# Estimates from a network trained on simulations for possibly hypothetical materials

P-3m1 HfSe2(0001) on I41/amd ZrSiO4(110), fit 2; ML-r²SCAN+rVV10 with HSE06 band edges; valence-band edge of HfSe2 above that of ZrSiO4 3.6 eV
orthorhombic SnWO4(010)/hexagonal MoTe2(0001) heterojunction; ML-r²SCAN+rVV10 with HSE06 band edges; valence-band edge of SnWO4 above that of MoTe2 -0.4 eV
B1 LiF(100)/cubic HfO2(110) heterojunction; ML-r²SCAN+rVV10 with HSE06 band edges; valence-band edge of LiF above that of HfO2 -3.5 eV
A-Nd2O3(0001)/cubic CdS(110) heterojunction; ML-r²SCAN+rVV10 with HSE06 band edges (remark: 4f levels left out); valence-band edge of Nd2O3 above that of CdS -0.7 eV
orthorhombic SrCaSi(001)/cubic SrTiO3(100) heterojunction; ML-r²SCAN+rVV10 with HSE06 band edges; valence-band edge of SrCaSi above that of SrTiO3 3.1 eV
P4/nmm LaOCl(001) on Pmn21 Cu2MgSiS4(110); ML-r²SCAN+rVV10 with HSE06 band edges; valence-band edge of LaOCl above that of Cu2MgSiS4 -2.5 eV
P42/nmc HfO2(100) on F-43m BeSe(110); ML-r²SCAN+rVV10 with HSE06 band edges; valence-band edge of HfO2 above that of BeSe -3.1 eV
tetragonal BaSrTi2O6(100) [perovskite (110)]/monoclinic As2Se3(010) heterojunction; ML-r²SCAN+rVV10 with HSE06 band edges; valence-band edge of BaSrTi2O6 above that of As2Se3 -1.6 eV